Machine-learning estimates, not calculations

Within surrogate HSE06, N on O's site next to interstitial C in Cu2O in Pn-3m is found to have a binding energy of the complex formed via N_O(-1) + C_i(+1) → N_O–C_i(0) of 1.64 eV.
Within ML-predicted HSE06, the first-neighbour pair formed by a single Fe atom replacing Hf and the Zn-on-Hf substitution in HfSiO4 in I41/amd is found to have a complex binding energy, Fe_Hf(0) + Zn_Hf(-2) → Fe_Hf–Zn_Hf(-2) of 0.27 eV.
Within ML-HSE06, a vacancy left by a missing N atom in the first coordination shell of K at a site normally held by Ga in wurtzite GaN in P63mc is found to have a binding energy with the Fermi level at the conduction band's bottom of 2.46 eV.
One Ga atom in place of a host C atom paired with one Ga atom in place of a host Si atom at nearest-neighbour distance in 4H-SiC was studied in surrogate HSE06, where its energy lowering upon pairing, Ga_C(+1) + Ga_Si(-1) → Ga_C–Ga_Si(0) equals 1.05 eV.
A substitutional antimony impurity neighboring the vanadium interstitial in c-Si was studied in ML-hybrid DFT (HSE06), where its binding energy (Sb_{Si}^• + vanadium_{i}^× ⇌ (Sb_{Si}–vanadium_{i})^•, isolated defects minus complex) equals 0.15 eV.
Within estimated HSE06, C on O's site next to Li on Hf's site in Hf0.5Zr0.5O2 in hafnia's polar orthorhombic form, with Hf and Zr in alternate (001) planes is found to have an energy lowering upon pairing, C_O(+2) + Li_Hf(-3) → C_O–Li_Hf(-1) of 2.34 eV.
Within estimated HSE06, a hydrogen atom at an interstitial site beside a titanium atom occupying a hafnium site in monoclinic HfO2 is found to have a neutral complex dissociation energy of 2.28 eV.
Within estimated HSE06, Hf on Ge's site next to Mg on Ge's site in alpha-quartz GeO2 is found to have an association energy for Hf_Ge(0) + Mg_Ge(-1) → Hf_Ge–Mg_Ge(-1) of 0.55 eV.